README: all listed values are machine-learned estimates of what the stated method would give and should not be cited as calculations or measurements. Some random noise has been added.

For a cluster of two As and one Sn substituted next to a vacancy in diamond cubic Si (Fd-3m), the ML-predicted HSE total association energy (energy released when the vacancy and all dopants come together, all species neutral) is 4.6 eV.
Estimated association energy (> 0 is attractive) for neutral pair from neutral constituents for interstitial Cr next to interstitial Na in zinc-blende SiGe (F-43m, an ordered alloy) (ML-predicted HSE): 1.0 eV.
Turning to the complex formed when the Mn_i defect joins a cluster of four Se substituted next to a vacancy in diamond-cubic Ge (Fd-3m), the ML-predicted HSE trapping energy (energy released when the neutral cluster binds one more neutral interstitial) amounts to 0.8 eV.
Property: neutral-pair binding energy (positive when the pair is more stable than its separate neutral parts); system: the nearest-neighbour pair of one hydrogen atom adsorbed on the sheet and the tungsten adatom in MoTe2 monolayer; ML-predicted HSE value: 1.1 eV.
ML-predicted HSE association energy (neutral pair from neutral constituents, > 0 is attractive) for C<sub>Ge</sub>-S<sub>i</sub> in diamond-cubic Ge: about 1.09 eV.
The table lists the ML-predicted r²SCAN interfacial segregation energy for the Pt_i defect at the interface between Pd2Ge and Ge (111) (remark: an idealized interface) as -1.7 eV.
Modelling a copper–bromine defect pair (Cuᵢ–Br_Te) in cubic ZnTe with ML-predicted HSE, one finds that the E_bind for neutral defects (> 0 is attractive) is 0.42 eV.
With ML-predicted HSE, the total binding energy (neutral cluster relative to all its separate neutral parts, positive if bound) for the vacancy-dopant cluster SiC2V in α-germanium is about 0.1 eV.
Estimated relaxed separation work (lower of the values for leaving the impurity on the film or on the substrate) for Cd (0001)/baddeleyite-structured ZrO2 (111) with oxygen at an areal density of 9.4 nm^-2 between film and substrate (remark: not checked against measurements) (ML-predicted r²SCAN): 0.8 J/m2.
Density functional theory with ML-predicted r²SCAN puts the relaxed separation work for PtSi (011) coated with Rh (111), with 5.1e14 nitrogen atoms per square centimetre at the boundary (remark: not checked against measurements) at 1.7 J/m2.
The ML-predicted r2SCAN+rVV10 value of the work of separation for an interface holding 1/2 ML of fluorine between RuAl (110) and ScB2 (10-11) (remark: this method has passed no lab check, and failed one on pairs that react) is about 0.4 J/m2.
For the Pd (111)/baddeleyite-structured ZrO2 (111) interface after the addition of nitrogen at 1/2 monolayer coverage (remark: not checked against measurements), the relaxed work of separation (impurity left on the energetically preferred surface) expected from ML-predicted r²SCAN is 0.1 J/m2.
